{"formula": "amorphous Cu52Ge48 oxide", "xc": "ML-r2SCAN+rVV10", "remark": "a learned potential made the glass", "formation energy [eV/atom]": -1.52}